Neither calculated nor measured, every value below is a machine-learned model's estimate of what the named method would find. Some random noise has been added.

For reference, the ML-predicted HSE06 total binding energy (neutral cluster relative to all its separate neutral parts, positive if bound) for the vacancy-centred BeB3V cluster in Si is 3.30 eV.
In ML-predicted HSE06, the neutral binding energy (referenced to the two isolated neutral defects, positive if pairing is favoured) associated with the Ru interstitial and one S atom in place of a host O atom side by side in HfSiO4 (I41/amd) is 0.6 eV.
We report the ML-predicted r2SCAN relaxed film-substrate work of separation for Ga(010) deposited over 0.86 ML of C on W2C(111) (ζ-Fe2N structure) (remark: not checked against measurements) as 1.6 J/m2.
[ML-predicted HSE06] The neutral-pair binding energy for substitutional Zn on the Ge site adjacent to the Zn_Ge substitutional defect in SiGe, ordered as zinc blende (the real alloy is random) is about 0.7 eV.
ML-predicted HSE06 | an interstitial N atom directly beside an interstitial B atom in Ge (Fd-3m) | pairing energy (isolated neutral defects minus neutral pair, positive if bound) | about 3.7 eV
ML-predicted r2SCAN+rVV10 | Au(001) on NaF(001) (rock salt structure) with 1.1e15 H atoms per square centimetre trapped beneath the film (remark: this method failed a lab check: a work of adhesion's change between two substrates) | relaxed film-substrate work of separation | 0.37 J/m²
ML-predicted HSE06 | the nearest-neighbour pair of the Fe_Ga substitutional defect and substitutional Ni on the Ga site in zinc-blende GaAs | binding energy (cost of moving the two defects far apart, all species neutral) | about 0.4 eV
With ML-predicted r2SCAN, the minimum segregation energy (interface minus semiconductor interior, at the most favourable site) for the In_Si substitutional defect at the interface that Si(110) forms with TiPt3 (remark: an idealized interface) is about -1.5 eV.
The table lists the ML-predicted HSE06 interstitial-to-cluster binding energy for an extra Au atom between lattice sites added to the vacancy-dopant cluster Al4V in Si (remark: all defects neutral) as about 4.1 eV.
The ML-predicted HSE06 value of the binding energy (separated minus paired, all defects neutral) for the nearest-neighbour configuration of vanadium at a site normally held by Ge and interstitial vanadium in SiGe is 2.2 eV.
